digallium monosulfide (space group Cmcm), neutral vacant Ga site (Va_Ga), Ga-rich by ML-r²SCAN+rVV10 => formation energy 0.30 eV
RhNbPuO₆ (space group Cmcm) by ML-r²SCAN+U => formation energy -2.59 eV/atom